According to ML-r²SCAN, Rb3VO4 in I-42m has an electronic permittivity by r2SCAN of 2.61. According to ML-r²SCAN, MoAl5 on diamond(001) has an interface energy of 3.70 J/m². At the ML-r²SCAN+rVV10 level, the (1 1 0) surface plane of ZnSiP2 in I-42d, tetragonal shows an ionization potential of 5.76 eV. According to ML-r²SCAN, YZn in P4_132, cubic has a resistivity at 300 K of 98 μΩ cm. According to ML-r²SCAN, the (01-13) surface plane of V3MoGa2C2 in P3m1, trigonal has a surface energy of 2.25 J/m². According to ML-r²SCAN+rVV10, the (0 0 1) surface plane of C15H18O3S in P2_1, monoclinic has an ionization potential of 5.30 eV. According to ML-r²SCAN+rVV10, a dilute Mo solute in Sn in R-3m has a heat of solution from its element of 2.82 eV. According to ML-r²SCAN, neutral V_Ca in Ca7NdBi4Au8 in P4/nmm, tetragonal (Ca-rich) has a formation energy of 2.68 eV. According to ML-r²SCAN, Hf2GeN4 in P-4m2, tetragonal has a formation energy of -1.17 eV per atom. At the ML-r²SCAN with HSE06's shift level, amorphous Ge44Sb19Te21Se16 (remark: a learned potential made the glass; this method failed a lab check) shows an estimated Tauc gap of 0.40 eV. At the ML-r²SCAN and HSE06 level, Ca4NiWO8 in P-1, triclinic shows an electronic permittivity of 3.94. According to ML-r²SCAN, CsInHf7O16 in P1, triclinic has an electronic permittivity by r2SCAN of 3.87. At the ML-r²SCAN+rVV10 with HSE06 band edges level, Fm-3m ErSb(100) on R-3m NaHF2(01-12) (remark: this method failed a lab check; 4f levels left out) shows an electron barrier of 1.79 eV. At the ML-r²SCAN level, LuGe3N5 in Pca21 shows a formation energy of -0.54 eV per atom. According to ML-HSE06, on the structure from r²SCAN, Sr4NiO5 in P4/nmm, tetragonal has an electronic permittivity of 3.67. According to ML-r²SCAN+rVV10, bilayer Bi2Te2S (remark: this method failed a lab check) has a work of separation of 0.289 J/m². At the ML-r²SCAN+rVV10 with HSE06 band edges level, the Os(10-10)–single-layer SnO interface (remark: this method failed a lab check) shows an electron barrier of 1.95 eV. According to ML-r²SCAN, amorphous Na<sub>17</sub>Ca<sub>14</sub>Se<sub>69</sub> (at.%) (remark: a learned potential made the glass) has a static dielectric constant of 12.1. According to ML-r²SCAN, Ni3Ca/a-HfO2 (remark: a learned potential made the glass; this method failed a lab check) has an effective work function of 3.48 eV. At the ML-r²SCAN level, Co3CuPd2Se8 in Pmmm, orthorhombic shows a bulk modulus of 100 GPa. According to ML-r²SCAN, AgSr2LaO4 in I-42m, tetragonal (for T = 300 K) has an isotopically pure lattice thermal conductivity of 2.87 W/(m K). According to ML-r²SCAN+rVV10 with HSE06 band edges, NaTaO3(010) (orthorhombic perovskite type) covered by Zn(0001) has an electron barrier of 0.45 eV. At the ML-r²SCAN+D4 level, InSnSe3 in R-3, rhombohedral shows a bulk modulus of 28.8 GPa. At the ML-r²SCAN level, a stack with Gd oxide between amorphous SiO2 and amorphous HfO2 at a coverage of 10.9×10¹⁴ cations/cm² (remark: a learned potential made the glass; this method failed a lab check; the HfO2 is largely crystalline) shows a threshold shift of -0.446 V.